{"formula": "TiNb2Al3Zn2InO15", "sg": "#2", "xc": "ML-HSE06", "estimated VBM–CBM gap [eV]": 4.35}